Rough figures, taken from calculations and perturbed at random

monoclinic Ga2O3, F on O's site next to Li on Ga's site by approximate HSE06 => binding energy (positive if they attract) (between neutral defects) 4.37 eV
B4 ZnO, Cu_Zn-Li_Zn pair by approximate HSE06 (remark: Li_Zn probably holds its hole too weakly here) => energy released by the reaction Cu_Zn(0) + Li_Zn(-1) → Cu_Zn–Li_Zn(-1) -0.25 eV
alpha-Al2O3 (R-3c), C on Al's site next to a vacancy of Al by approximate HSE06 (remark: v_Al can rearrange into a lower defect) => defect-pair binding energy for C_Al(+1) + v_Al(-2) → C_Al–v_Al(-1) 2.58 eV
diamond cubic Si (Fd-3m), nearest-neighbor pair of Bi at a Si site and B substituting for Si by approximate HSE06 => pair binding energy for a Fermi level at the valence band's top 0.79 eV
polar orthorhombic HfO2, vacancy on the O sublattice and the N_O substitutional defect side by side by approximate HSE06 (remark: a level of N_O–v_O may be missing) => neutral complex dissociation energy 2.35 eV
4H-SiC (P63mc), vacant Si site and one P atom in place of a host Si atom side by side by approximate HSE06 (remark: P_Si–v_Si can rearrange into a lower defect; v_Si can rearrange into a lower defect) => binding energy (attraction positive) for P_Si(+1) + v_Si(-1) → P_Si–v_Si(0) 0.76 eV
beta-Si3N4 (P63/m), C on N's site next to interstitial O by approximate HSE06 => fixed-charge binding energy (q = 0) 1.68 eV
2H-MoS2 (P63/mmc), C on S's site next to O on S's site by approximate HSE06 (remark: C_S–O_S(0) has its parts in two layers) => complex binding energy for total charge 0 0.25 eV
α-quartz SiO2 (P3221), V_O-H_i complex by approximate HSE06 (remark: v_O–H_i(+3) is lower with its parts further apart; v_O–H_i(+3) may not be converged) => binding energy for v_O(+2) + H_i(+1) → v_O–H_i(+3) -1.85 eV
monoclinic ZrO2 (P21/c), Ga at a site normally held by Zr in the first coordination shell of a vacancy on the O sublattice by approximate HSE06 => defect-pair binding energy for Ga_Zr(-1) + v_O(-1) → Ga_Zr–v_O(-2) 1.13 eV
wurtzite AlN (P63mc), complex of a Sc atom occupying an Al site and a H interstitial by approximate HSE06 => binding energy (positive if they attract) (Sc_Al(0) + H_i(-1) → Sc_Al–H_i(-1)) 0.31 eV
zircon-type HfSiO4, P on Si's site next to Ti on Hf's site by approximate HSE06 (remark: P_Si–Ti_Hf(-5) may not be converged; some electrons of P_Si(-5) may be the host's own; P_Si(-5) may not be converged) => equilibrium binding energy at the conduction band's bottom -1.31 eV
quartz-type GeO2, F_O-V_Ge complex by approximate HSE06 (remark: F_O–v_Ge can rearrange into a lower defect; v_Ge can rearrange into a lower defect) => E_B (neutral) 3.9 eV
wurtzite GaN, substitutional Sc on the Ga sublattice paired with Sc in place of one Ga atom by approximate HSE06 => pair binding energy for a Fermi level at the conduction band's bottom 0.09 eV
cassiterite (SnO2), complex of Sb on the Sn site and Zn replacing a Sn atom by approximate HSE06 => binding energy (attraction positive) for Sb_Sn(+1) + Zn_Sn(-1) → Sb_Sn–Zn_Sn(0) 0.78 eV
zinc-blende GaAs, Cu replacing a Ga atom next to interstitial H by approximate HSE06 => binding energy (positive if they attract) (Fermi level at the conduction band's bottom) 0.44 eV
HfZrO4 (Pc), Al on Zr's site next to F on O's site, an ordered alloy by approximate HSE06 => association energy for Al_Zr(-1) + F_O(-1) → Al_Zr–F_O(-2) 0.29 eV
diamond (C), substitutional Ge on the C site with the N_C substitutional defect as its nearest neighbour by approximate HSE06 => binding energy (positive if they attract) (Fermi level at mid-gap) 1.33 eV
C-type Sc2O3, Si_Sc substitution next to substitutional silicon on the scandium sublattice by approximate HSE06 => binding energy of the complex formed via Si_Sc(-1) + Si_Sc(-1) → Si_Sc–Si_Sc(-2) 0.35 eV
InGaZnO4 (P2/m), complex of N substituting for O and a Ga vacancy, an ordered alloy by approximate HSE06 (remark: the host may rearrange around N_O–v_Ga(+4); N_O–v_Ga(+4) may not be converged; N_O(+5) may not be converged; the host may rearrange around v_Ga(0); v_Ga can rearrange into a lower defect) => binding energy for E_F pinned at the valence band's top 5.94 eV
tetragonal SrTiO3 (I4/mcm), O vacancy paired with interstitial H by approximate HSE06 (remark: sensitive to the host's soft mode; the perfect host can distort, which the reference lacks; the atom fills the vacancy) => binding energy when E_F lies at the conduction band's bottom 2.22 eV